Surrogate-model predictions

Al$_{3}$Sc (111)/rock salt-type NaCl (110) stack | ML-estimated r²SCAN+rVV10 (remark: this method failed a lab check: a work of adhesion's change between two substrates) | work of separation 0.44 J/m²
P-31c Ti6O(0001) on top of R-3 BaSnF6(11-20) | ML-estimated r²SCAN+rVV10 (remark: this method failed a lab check: work of separation) | work of separation 3.36 J/m²